Surrogate-model predictions for real and hypothetical materials

With ML-HSE06 with spin–orbit coupling, we obtain for the junction between InP and AlSb, strained to InP (001) an estimated energy gap of InP of 1.4 eV.
With ML-HSE06 with spin–orbit coupling, we obtain for GaAs0.5P0.5/In0.6875Ga0.3125P on ZnSe(001) an estimated energy gap of GaAs$_{0.5}$P$_{0.5}$ of 1.7 eV.
With ML-HSE06 with spin–orbit coupling, we obtain for the junction between In$_{0.1875}$Al$_{0.5}$Ga$_{0.3125}$Sb and In$_{0.6875}$Al$_{0.3125}$As$_{0.875}$Sb$_{0.125}$, strained to GaSb (001) an estimated energy gap of In$_{0.1875}$Al$_{0.5}$Ga$_{0.3125}$Sb of 1.1 eV.
Calculations on InP/In0.0625Al0.9375Sb on InAs0.6875P0.3125(001) with ML-HSE06 with spin–orbit coupling yield an estimated energy gap of InP of 1.1 eV.
With ML-HSE06 with spin–orbit coupling, we obtain for In0.625Ga0.375As0.0625P0.9375/AlP on GaAs(001) an estimated energy gap of In$_{0.625}$Ga$_{0.375}$As$_{0.0625}$P$_{0.9375}$ of 1.7 eV.
Calculations on the junction between Zn$_{0.375}$Hg$_{0.625}$S and In$_{0.1875}$Al$_{0.1875}$Ga$_{0.625}$As, strained to Ge (110) with ML-HSE06 with spin–orbit coupling yield an estimated energy gap of Hg$_{0.625}$Zn$_{0.375}$S of 1.2 eV.
With ML-HSE06 with spin–orbit coupling, we obtain for the junction between In$_{0.3125}$Ga$_{0.6875}$As$_{0.4375}$P$_{0.5625}$ and Ga$_{0.8125}$Al$_{0.1875}$As, strained to GaAs (001) an estimated energy gap of In$_{0.3125}$Ga$_{0.6875}$As$_{0.4375}$P$_{0.5625}$ of 1.5 eV.
With ML-HSE06 with spin–orbit coupling, we obtain for In0.75Ga0.25As0.5625P0.4375/In0.125Al0.875As on GaAs(001) an estimated energy gap of In$_{0.75}$Ga$_{0.25}$As$_{0.5625}$P$_{0.4375}$ of 1.0 eV.
With ML-HSE06 with spin–orbit coupling, we obtain for the junction between Al$_{0.25}$Ga$_{0.75}$As$_{0.125}$P$_{0.875}$ and In$_{0.75}$Ga$_{0.25}$As$_{0.6875}$P$_{0.3125}$, strained to GaAs (001) an estimated energy gap of Al$_{0.25}$Ga$_{0.75}$As$_{0.125}$P$_{0.875}$ of 1.7 eV.
Calculations on In0.875Ga0.125As0.8125P0.1875/Al0.8125Ga0.1875As0.375Sb0.625 on InP(001) with ML-HSE06 with spin–orbit coupling yield an estimated energy gap of In$_{0.875}$Ga$_{0.125}$As$_{0.8125}$P$_{0.1875}$ of 0.55 eV.
Calculations on the junction between In$_{0.25}$Al$_{0.75}$As$_{0.4375}$Sb$_{0.5625}$ and Al$_{0.1875}$In$_{0.8125}$P, strained to GaAs (001) with ML-HSE06 with spin–orbit coupling yield an estimated energy gap of In$_{0.25}$Al$_{0.75}$As$_{0.4375}$Sb$_{0.5625}$ of 0.9 eV.
Calculations on the junction between Ga$_{0.3125}$Al$_{0.6875}$As and Ga$_{0.875}$Al$_{0.125}$As, strained to Ge (110) with ML-HSE06 with spin–orbit coupling yield an estimated energy gap of Al$_{0.6875}$Ga$_{0.3125}$As of 1.9 eV.
With ML-HSE06 with spin–orbit coupling, we obtain for the junction between In$_{0.25}$Al$_{0.125}$Ga$_{0.625}$N and Ga$_{0.3125}$Al$_{0.6875}$N, strained to Al$_{0.5}$Ga$_{0.5}$N (0001) an estimated energy gap of In$_{0.25}$Al$_{0.125}$Ga$_{0.625}$N of 2.5 eV.
With ML-HSE06 with spin–orbit coupling, we obtain for the junction between AlSb$_{0.1875}$As$_{0.8125}$ and GaAs, strained to GaAs$_{0.5}$P$_{0.5}$ (001) an estimated energy gap of AlAs$_{0.8125}$Sb$_{0.1875}$ of 1.3 eV.
Calculations on Zn0.6875Mg0.3125S0.4375Se0.5625/GaAs0.1875Sb0.8125 on AlAs0.875Sb0.125(001) with ML-HSE06 with spin–orbit coupling yield an estimated energy gap of Zn$_{0.6875}$Mg$_{0.3125}$S$_{0.4375}$Se$_{0.5625}$ of 2.8 eV.
Calculations on the junction between Ga$_{0.25}$In$_{0.75}$As and Zn$_{0.8125}$Cd$_{0.1875}$S$_{0.1875}$Se$_{0.8125}$, strained to GaAs (001) with ML-HSE06 with spin–orbit coupling yield an estimated energy gap of In$_{0.75}$Ga$_{0.25}$As of 0.48 eV.
Calculations on the junction between In$_{0.4375}$Al$_{0.125}$Ga$_{0.4375}$P and GaP$_{0.375}$As$_{0.625}$, strained to GaAs (001) with ML-HSE06 with spin–orbit coupling yield an estimated energy gap of In$_{0.4375}$Al$_{0.125}$Ga$_{0.4375}$P of 2.1 eV.
With ML-HSE06 with spin–orbit coupling, we obtain for In0.8125Ga0.1875As/Al0.4375Ga0.5625Sb on In0.75Al0.25As(001) an estimated energy gap of In$_{0.8125}$Ga$_{0.1875}$As of 0.38 eV.
With ML-HSE06 with spin–orbit coupling, we obtain for In0.25Al0.75N/Al0.75Ga0.25N on Al0.25Ga0.75N(10−10) an estimated energy gap of In$_{0.25}$Al$_{0.75}$N of 3.5 eV.
Calculations on the junction between CdSe$_{0.8125}$S$_{0.1875}$ and In$_{0.1875}$Al$_{0.8125}$As$_{0.5}$Sb$_{0.5}$, strained to GaSb (110) with ML-HSE06 with spin–orbit coupling yield an estimated energy gap of CdS$_{0.1875}$Se$_{0.8125}$ of 1.4 eV.
Calculations on the junction between Sn$_{0.125}$Ge$_{0.875}$ and Mg$_{0.9375}$Hg$_{0.0625}$S, strained to Si$_{0.71875}$Ge$_{0.28125}$ (001) with ML-HSE06 with spin–orbit coupling yield an estimated energy gap of Ge$_{0.875}$Sn$_{0.125}$ of 0.30 eV.
Calculations on the junction between InSb$_{0.0625}$As$_{0.9375}$ and In$_{0.125}$Al$_{0.625}$Ga$_{0.25}$As$_{0.5}$Sb$_{0.5}$, strained to InAs (110) with ML-HSE06 with spin–orbit coupling yield an estimated energy gap of InAs$_{0.9375}$Sb$_{0.0625}$ of 0.21 eV.
Calculations on the junction between Al$_{0.1875}$Ga$_{0.8125}$As$_{0.25}$Sb$_{0.75}$ and GaSb$_{0.9375}$As$_{0.0625}$, strained to InP (001) with ML-HSE06 with spin–orbit coupling yield an estimated energy gap of Al$_{0.1875}$Ga$_{0.8125}$As$_{0.25}$Sb$_{0.75}$ of 0.9 eV.
Calculations on the junction between Al$_{0.5625}$In$_{0.4375}$Sb and Al$_{0.625}$Ga$_{0.375}$As$_{0.125}$Sb$_{0.875}$, strained to InP (001) with ML-HSE06 with spin–orbit coupling yield an estimated energy gap of In$_{0.4375}$Al$_{0.5625}$Sb of 0.7 eV.